ML-DFT-r2SCAN predicts that MoSn$_{15}$W$_{16}$Ga$_{31}$Br (#1) has a min(E$_{non}$-FM) − E$_{FM}$ of -1 meV per magnetic atom. ML-r2SCAN+rVV10 predicts that trigonal NiCoGeMo4B7P7SeS7Cl6 (P3) has a min(E$_{non}$-FM) − E$_{FM}$ of -1 meV per magnetic atom. ML-DFT-r2SCAN gives ReNi6Rh (Fm-3m) a min(E$_{non}$-FM) − E$_{FM}$ of 11 meV per magnetic atom. ML-DFT-r2SCAN gives V6CoRh (Pm-3) a min(E$_{non}$-FM) − E$_{FM}$ of -1 meV per magnetic atom. ML-DFT-r2SCAN predicts that LaY$_{3}$Fe$_{8}$Ge$_{8}$ (#123) has a min(E$_{non}$-FM) − E$_{FM}$ of -11 meV per magnetic atom. ML-DFT-r2SCAN gives GdLu$_{3}$ScTi$_{3}$N$_{4}$ (#129) a min(E$_{non}$-FM) − E$_{FM}$ of -6 meV per magnetic atom. ML-DFT-r2SCAN predicts that Y$_{8}$GaSi$_{12}$Ni$_{5}$ (#69) has a min(E$_{non}$-FM) − E$_{FM}$ of 1 meV per magnetic atom. ML-DFT-r2SCAN gives AlIn8Ir3Pt4Au2 (Pm) a min(E$_{non}$-FM) − E$_{FM}$ of -2 meV per magnetic atom.